Estimated by a model fitted to DFT

* 4H-silicon carbide, fluorine-chlorine pair (F_Si–Cl_i): estimated HSE binding energy ((F_Si–Cl_i)[-1] from F_Si[0] + Cl_i[-1], positive = bound) 3.55 eV
* 2H-molybdenum disulphide, manganese-hydrogen pair (Mn_Mo–H_i): estimated HSE (remark: shallow levels aren't counted) (0/+1) level relative to the valence band maximum 0.14 eV
* baddeleyite (zirconium dioxide), antimony-hydrogen pair (Sb_Zr–H_i): ML-predicted HSE (remark: shallow levels aren't counted) (0/+2) level relative to the valence band maximum 3.26 eV
* cubic calcium fluoride, lithium-vacancy pair (Li_Ca–V_F): ML-estimated HSE binding energy (neutral defects, positive = bound) 7.17 eV
* monoclinic HfO2 (P21/c), N on O's site next to a vacancy of O: ML-predicted HSE binding energy ((N_O–V_O)[+7] from N_O[+5] + V_O[+2], positive = bound) -1.41 eV
* α-aluminum oxide, chlorine-iron pair (Cl_O–Fe_Al): ML-predicted HSE binding energy (E_F = E_v + E_g/2, positive = bound) 0.84 eV
* orthorhombic disilicon dinitride oxide (Cmc21), chlorine-oxygen pair (Cl_N–O_i): estimated HSE binding energy ((Cl_N–O_i)[+1] from Cl_N[+2] + O_i[-1], positive = bound) 2.91 eV
* indium phosphide, carbon-tungsten pair (C_P–W_In): surrogate HSE binding energy (n-type limit, E_F = E_c, positive = bound) 0.47 eV